Surrogate-model predictions

We ran ML-estimated r²SCAN+rVV10 on a PdTe(10-10)/Cu2CdSnS4(001) stack (remark: this method failed a lab check: work of separation) and found that its ideal work of separation is 0.41 J/m².